PbCoAs2O7 (P21/c) | ML-hybrid DFT (HSE06) | optical permittivity ε$_{opt}$ 3.57
film of Sn(100) on Mo-terminated A15-structured Mo$_3$Si(001) | ML-r2SCAN+rVV10 (remark: this method failed a lab check) | work of separation 2.51 J m-2
MgTe$_{0.625}$S$_{0.375}$–In$_{0.5625}$Ga$_{0.4375}$As$_{0.375}$Sb$_{0.625}$ heterointerface on AlSb(110) | ML-HSE06+SOC (remark: this method failed a lab check) | band offset CBM(second layer) − CBM(first layer) -1.06 eV
Be$_2$Hf$_3$O$_8$ (C2/m), V$_{O}^{0}$, O-rich conditions | ML-DFT (r2SCAN) | defect formation enthalpy ΔH$_f$ 6.87 eV
Li$_2$Mn$_3$SiO$_6$ (P31m) | ML-r2SCAN+U | effective hole mass 7.1 mₑ
AlAs$_{0.125}$P$_{0.8125}$Sb$_{0.0625}$–Ga$_{0.75}$Al$_{0.25}$As heterointerface on Ge(001) | ML-HSE06+SOC (remark: this method failed a lab check) | band offset CBM(second layer) − CBM(first layer) 0.45 eV
Pd(111) contact to 1L-PdSe$_2$ | ML-r2SCAN+rVV10 | work per unit area to rigidly separate the interface 1.81 J m-2
amorphous SiO2/HfO2 with an oxide layer of 75% Gd and 25% Li | ML-DFT (r2SCAN) (remark: a learned potential made the glass; this method failed a lab check; the HfO2 is largely crystalline) | shift in threshold voltage -0.616 V
amorphous Si0.7Al0.3O0.74N0.74 on InAlAs2 | ML-r2SCAN with hybrid band edges (remark: a learned potential made the glass; this method failed a lab check) | ΔE$_c$ (barrier for electrons) 2.41 eV
amorphous 59CaO-41SiO$_2$ (mol%) | ML-DFT (r2SCAN) (remark: a learned potential made the glass) | static dielectric constant ε$_0$ 9.8
NaSbO$_3$–Sr$_{0.5}$Ba$_{0.5}$TiO$_3$ heterointerface on PbTiO$_3$(001) | an ML model of a dielectric-dependent hybrid+SOC (remark: this method failed a lab check) | band offset CBM(second layer) − CBM(first layer) 1.18 eV
Si0.75Ge0.25/Si0.46875Ge0.53125 on InP0.8125Sb0.1875(110) | ML-HSE06+SOC (remark: this method failed a lab check) | band offset CBM(second layer) − CBM(first layer) 0.12 eV
InCu5Si3Au2Se11 (C2/c), F on Se's site | ML-hybrid DFT (HSE06) (remark: further charges may be stable) | trap level E$_t$ − E$_v$ (+/0) 1.30 eV
Ag$_{0.5}$K$_{0.5}$NbO$_3$–Na$_{0.5}$K$_{0.5}$NbO$_3$ heterointerface on AgNbO$_3$(001) | an ML model of a dielectric-dependent hybrid+SOC (remark: this method failed a lab check) | band offset CBM(second layer) − CBM(first layer) 0.04 eV
Cd$_{0.8125}$Zn$_{0.1875}$Se–In$_{0.6875}$Al$_{0.25}$Ga$_{0.0625}$As$_{0.5}$P$_{0.5}$ heterointerface on InP(001) | ML-HSE06+SOC (remark: this method failed a lab check) | band offset VBM(first layer) − VBM(second layer) -0.44 eV
amorphous B76Y24 oxide | ML-r2SCAN+rVV10 (remark: a learned potential made the glass) | Young's modulus of elasticity 69 GPa